Surrogate-model predictions

Calculations on the hexagonal boron nitride (0001)/tin diselenide (0001) interface with ML-predicted r2SCAN+rVV10 yield a work of separation W_sep of 0.29 J/m^2.